Machine-learning estimates, not calculations

crystal & symmetry & system & method & result \\
\hline
ZnS & F-43m & mobile interstitial Ga in charge state -1, zinc-blende & estimated r2SCAN & diffusion barrier 0.95 eV \\
bulk 2H-WS2 & - & interstitially diffusing Nb, q = +3 & ML-r2SCAN & long-range migration barrier 1.62 eV \\
Y2O3 & - & mobile interstitial B, q = +3, bixbyite & ML-predicted HSE06 & migration barrier 2.07 eV \\
Ge & - & F interstitial in the +1 charge state, diamond-cubic & ML-HSE06 & migration barrier 1.71 eV \\
rhombohedral YOF & - & Nb in interstitial configuration, q = +2 & ML-estimated r2SCAN & energy barrier for diffusion (excluding formation) 1.68 eV \\
zinc-blende InP & - & -2 state of diffusing Ge interstitials & estimated r2SCAN & migration barrier 1.05 eV \\
Y3Al5O12 & Ia-3d & interstitial La atoms in charge state +3, garnet & ML-r2SCAN & migration energy 1.53 eV \\
TiSi2 & - & Ti-site Hf with an adjacent Ti vacancy, C54 & surrogate r2SCAN & long-range migration barrier 4.22 eV \\
C & - & Ni_i in the +2 charge state, diamond-cubic & ML-predicted r2SCAN & hopping barrier for long-range diffusion 1.11 eV \\
β-Ga2O3 & - & Co interstitial in charge state +2 & surrogate r2SCAN & migration energy 0.28 eV \\
3C-SiC & - & C-site Fe with an adjacent C vacancy [+3] & ML-r2SCAN & hopping barrier for long-range diffusion 6.09 eV \\
Ti & P63/mmc & Cl_Ti with a neighbouring V_Ti, hcp & estimated r2SCAN & kinetic barrier to long-range diffusion 1.09 eV \\
tetragonal ZrO2 & - & 0 state of Si_O bound to a nearest-neighbour O vacancy & ML-r2SCAN & migration barrier 2.28 eV \\
SnO2 & P42/mnm & S migration by the interstitial mechanism, rutile, charge 0 & estimated r2SCAN & migration barrier 0.74 eV \\
Sc2O3 & Ia-3 & -3 state of the B_Sc-V_Sc pair, bixbyite & ML-r2SCAN & migration energy 2.21 eV \\
In2O3 & Ia-3 & W migration by the interstitial mechanism, bixbyite, charge +6 & ML-r2SCAN & hopping barrier for long-range diffusion 1.85 eV \\